formula, symmetry, method, ion-clamped dielectric constant
As₂TeTh₂, No. 139, ML-r²SCANh, 14.2